ML-DFT-HSE06 predicts that PtS2O7 [P21/c] has a sub-bandgap reflectance of 0.07. ML-r²SCAN shifted to the HSE06 gap gives CaCr3O9 [C2/c] a lowest photon energy with direct absorption coefficient α_dir ≥ 1 μm⁻¹ of 2.3 eV. ML-r²SCAN+rVV10 shifted to the HSE06 gap predicts that Rb4TiMnInGaTe8 [P1] has an estimated onset–gap separation (E_onset − E_gap) of 0.09 eV. ML-DFT-r2SCAN predicts that Zn4Hf3SnO12 [P-1] (at T = 300 K) has a lattice thermal diffusivity (D_lat) of 1.4 mm²/s. ML-r²SCAN + spin-orbit coupling predicts that BaGaSbS4 [P21/m] has a hole-band spin splitting of 0.0 meV. ML-DFT-r2SCAN predicts that GdO(NO3) [Aem2] (at T = 300 K) has a frequency below which phonons contribute 90% of κL of 337 cm-1. ML-r²SCAN+rVV10 predicts that RbTlAgCl3 [P21/m] has a density of states effective mass of holes of 6 mₑ. ML-DFT-r2SCAN predicts that Y2Zn2In2IrPd3 [Cmmm] has an interband ε2 at 1.5 eV of 18.